1L-phosphorene on a Cd(0001) electrode was studied in ML-r²SCAN+rVV10 with HSE06 band edges (remark: this method failed a lab check), where its electron barrier height equals 0.28 eV.
A (01-18) slab of rhombohedral tantalum monocarbide (TaC) (space group #166) was studied in ML-DFT (r2SCAN), where its γ_surf equals 2.40 J/m².